ML estimates for real and hypothetical materials

Calculations on Li2CaBeP2 (space group C2/m) with ML-r2SCAN+rVV10 yield a directionally averaged lattice thermal conductivity κ<sub>l</sub> at 300 K for a monoisotopic composition (Peierls–Boltzmann equation, r2SCAN) of 5.1 W m⁻¹ K⁻¹.
Calculations on triclinic V<sub>4</sub>Ti<sub>2</sub>Li<sub>3</sub>Cs<sub>3</sub>O<sub>12</sub> (space group P-1, no. 2) with ML-r2SCAN+U yield an estimated E<sub>gap</sub> of 0.65 eV.
Calculations on tetragonal In<sub>2</sub>ZnY<sub>3</sub> (space group P4/mmm, no. 123) with ML-DFT-r2SCAN yield an electrical resistivity at 300 K of 40.0 uOhm cm.
Calculations on the tetragonal BeMgC(112) surface (space group P4/nmm, no. 129) (from the bulk band edges) with ML-DFT-r2SCAN yield an IP of 3.64 eV.
With ML-r2SCAN with hybrid band edges, we obtain for amorphous Ga1O1.29N0.14 on SiGe (remark: a learned potential made the glass; this method failed a lab check) an electron injection barrier of -0.35 eV.
Calculations on triclinic CuGaTl<sub>6</sub>Na<sub>2</sub>F<sub>15</sub> (space group P1, no. 1) with ML-DFT-HSE06 yield an estimated E<sub>gap</sub> of 3.47 eV.
With ML-DFT-r2SCAN, we obtain for tetragonal Sc<sub>2</sub>Ba<sub>3</sub>O<sub>5</sub>Br<sub>2</sub> (space group I4/mmm, no. 139) an electron effective mass m* of 0.77 mₑ.
Calculations on triclinic ScGa<sub>2</sub>Te<sub>2</sub>IrS<sub>4</sub> (space group P1, no. 1) with ML-r2SCAN+rVV10 yield a m<sub>h</sub> of 0.99 mₑ.